Properties predicted by machine learning for known or invented materials (not calculations)

Q: What does ML-DFT-r2SCAN give for Fe3Ga4Al3 (Im-3m)?
A: The reflectance at 450 nm is 50.8 %.

Task: estimate the ML-DFT-r2SCAN result for YInGa3 (I-4m2).
Answer: reflectance at 450 nm 64.1 %